Estimates, from a fitted model

Columns: ML-estimated forbidden gap [electron volts]; ML-estimated formation enthalpy [eV/at.]; ML-estimated compression modulus [gigapascals]; ML-estimated volume per atom [Å³]; ML-estimated thermal conductivity [W/(m K)]
Cs2SCl6: 2.74 -1.2 13.3 29.6 0.67
Ca0.2Zn0.8I2: 4.13 -0.9 13.9 38.5 0.76
Al0.09AsGa0.91: 1.52 -0.43 74 22.6 13.3
Al1.97CdGa0.03S4: 3.90 -1.2 45.9 22.5 2.21
Cd2Sb3Se3I7: 1.90 -0.41 19.5 34.0 0.419
HClO3: 7.82 -0.28 13.1 12.85 1.63
Si0.99Cu0.01 [#194]: 1.13 -0.03 90 20.2 39.1
Bi3.83Nd0.17Zr3O12: 3.46 -2.5 95 14.32 1.32